Surrogate-model predictions

{"compound": "Ir(001) on BaF2(110) (fluorite structure)", "method": "ML-predicted r2SCAN+rVV10", "remark": "this method failed a lab check: a work of adhesion's change between two substrates", "W_sep [J m-2]": 0.6}
{"compound": "cubic ScAl3(110) on top of zircon-type CaCrO4(101)", "method": "ML-predicted r2SCAN+rVV10", "remark": "this method failed a lab check: work of separation", "W_sep [J m-2]": 2.1}
{"compound": "hexagonal WC(10-10) on top of tetragonal Mo2B(211)", "method": "ML-predicted r2SCAN+rVV10", "W_sep [J m-2]": 5.3}
{"compound": "B2 HoHg(100) on top of orthorhombic AgCuS(010)", "method": "ML-predicted r2SCAN+rVV10", "remark": "this method failed a lab check: work of separation", "W_sep [J m-2]": 3}
{"compound": "AlB2-type ThNi2(10-10) on top of cubic LaCd(110)", "method": "ML-predicted r2SCAN+rVV10", "W_sep [J m-2]": 2.9}
{"compound": "orthorhombic V3B4(110) on top of tetragonal BaTiO3(100)", "method": "ML-predicted r2SCAN+rVV10", "remark": "this method failed a lab check: work of separation", "W_sep [J m-2]": 2.2}
{"compound": "orthorhombic ZnAs(010) on top of tetragonal MgF2(100)", "method": "ML-predicted r2SCAN+rVV10", "W_sep [J m-2]": 0.5}
{"compound": "hexagonal Nb3Se4(11-20) on top of cubic LuPd(100)", "method": "ML-predicted r2SCAN+rVV10", "W_sep [J m-2]": 2}